We used a machine-learned model to estimate what the named method would give for every value below; these are not calculations or measurements. Some random noise has been added.

For substitutional Sn on the Si site at the GdSi2/Si(110) interface (remark: an idealized interface), we find the ML-predicted r2SCAN bulk-to-interface transfer energy (dopant energy at the best interface site minus that in the semiconductor) to be about -0.6 eV.
ML-predicted HSE06 | a vacancy on the B sublattice in zinc-blende BAs after capturing an extra Li atom between lattice sites | binding energy (drop in energy from two distant neutral defects to one neutral pair) | 2.33 eV
As for S on the Si sublattice as a nearest neighbour of the P_Si substitutional defect in SiGe, ordered as zinc blende (the real alloy is random), the pair binding strength (energy by which the neutral pair lies below its separate neutral constituents) with ML-predicted HSE06 comes out at about 0.40 eV.
The table lists the ML-predicted HSE06 defect binding energy (pair and separate parts all uncharged, positive means bound) for a defect pair in ZnTe with a single Si atom replacing Te next to C at an interstitial site as 2.91 eV.
With exchange and correlation described by ML-predicted HSE06, the neutral binding energy (referenced to the two isolated neutral defects, positive if pairing is favoured) for HfO2 (Pca21) with an interstitial vanadium atom sitting right next to the P_Hf substitutional defect is 3.9 eV.
[ML-predicted HSE06] The association energy (energy released on pairing, with all species neutral) for substitutional Zr on the Ge site and the Br_Ge substitutional defect side by side in SiGe, ordered as zinc blende (the real alloy is random) is 1.6 eV.
What does ML-predicted r2SCAN give for the separation energy per unit area (after relaxation, impurity kept on the side that minimizes the energy) of a film of RuAl(110) on Sr-ended SrZrO3(101) (orthorhombic perovskite structure) with 1.3e15 atoms/cm² of Cl at the interface (remark: not checked against measurements)? about 1.0 J/m2.
Going by ML-predicted r2SCAN+rVV10, the relaxed separation work for the K(110)/C-ended W2C(110) (ζ-Fe2N structure) junction incorporating an amount of H equivalent to 2.83 ML (remark: this method has passed no lab check, and failed one on pairs that react) should be 1.7 J/m2.
For the relaxed separation energy per unit area for Cu(111) on molybdenum disilicide-type WSi2(001) with 3.6e14 atoms/cm² of Cr trapped beneath the film (remark: not checked against measurements), the ML-predicted r2SCAN value is 2.3 J/m².
As for the C3BiV cluster in germanium, the total binding energy (energy released on assembling the neutral cluster from isolated neutral defects) with ML-predicted HSE06 comes out at about 2.63 eV.
